Cu2O3Sr2 (Cmm2, orthorhombic) / ML-DFT-r2SCAN / lowest energy among non-FM spin configurations, referenced to FM: -19 meV per magnetic atom
Bi3MnO6 (Cmce, orthorhombic) / ML-r²SCAN+U+rVV10 / lowest energy among non-FM spin configurations, referenced to FM: -4 meV per magnetic atom
SrCa2TaNi3P4 (Cmcm) / ML-r²SCAN+rVV10 / lowest energy among non-FM spin configurations, referenced to FM: -1 meV per magnetic atom
GeLa4Ru (C2/c, monoclinic) / ML-DFT-r2SCAN / lowest energy among non-FM spin configurations, referenced to FM: 0 meV per magnetic atom